Values estimated by a neural network:

## Cs2Mo12H12 (Fm-3)
ML-HSE06 results
predicted E_gap: 0.00 eV

## CeHfSe (R-3m)
ML-HSE06 results
predicted E_gap: 0.00 eV

## ClF·HF (#11)
ML-HSE06 results
predicted E_gap: 4.73 eV

## Ti2Li6O7 (#13)
ML-DD-r2SCANH results
predicted E_gap: 6.04 eV